Surrogate-model predictions

Crystal; Functional; Remark; Interfacial work of separation [J/m²]
fcc Cu(110)/hexagonal CdS(11-20) stack; ML-estimated r2SCAN+rVV10; this method failed a lab check: work of separation; 1.43
I4/mcm CuAl2(211) on P4mm BaTiO3(210); ML-estimated r2SCAN+rVV10; this method failed a lab check: work of separation; 2.05
P63/mmc Sr(10-10) on P63/mmc SrCuAs(0001); ML-estimated r2SCAN+rVV10; this method failed a lab check: work of separation; 1.25
SiC(110) (F-43m)/orthorhombic ZnCl2(010) stack; ML-estimated r2SCAN+rVV10; -; 1.25